These calculated values have been blurred a little, so none is exact

approximate HSE06 gives a Sn substitutional neighboring an Al substitutional in cubic diamond (C) a charge-state transition level (+/0) referenced to the VBM of 3.14 eV.

approximate HSE06 gives a Si vacancy neighboring a N-on-C substitution in 3C-SiC [F-43m] a charge-state transition level (+/0) referenced to the VBM of 0.23 eV.